Estimates for ideal, clean interfaces

| Formula | Method | Remark | Work of separation [J/m²] |
|---|---|---|---|
| cubic NbO(110)/orthorhombic Zr2Se(110) | ML-estimated r2SCAN+rVV10 | - | 2.19 |
| cubic AuZn(100)/orthorhombic NiSi(011) | ML-estimated r2SCAN+rVV10 | - | 2.62 |
| cubic VIr3(110)/orthorhombic CaBr2(110) | ML-estimated r2SCAN+rVV10 | this method failed a lab check: work of separation | 0.69 |
| Pm-3m Ti3AlC(110) on I-4 Ni3P(100) | ML-estimated r2SCAN+rVV10 | - | 4.89 |
| Cmcm TaB(010) on Fm-3m Al(110) | ML-estimated r2SCAN+rVV10 | - | 4.05 |
| cubic Cu(111)/tetragonal Ba4Sb2O(001) | ML-estimated r2SCAN+rVV10 | this method failed a lab check: work of separation | 1.14 |
| trigonal Li2ZrF6(10-10)/hexagonal BN(0001) | ML-estimated r2SCAN+rVV10 | - | 0.25 |
| tetragonal Tb2O2Te(103)/monoclinic BaTi2O5(10-1) | ML-estimated r2SCAN+rVV10 | - | 1.57 |